Estimated by a model fitted to DFT

At the ML-HSE06 level, interstitial Cu next to interstitial K in monoclinic HfO2 (P21/c) shows a binding energy of the complex (> 0 is attractive) for neutral defects of 1.47 eV.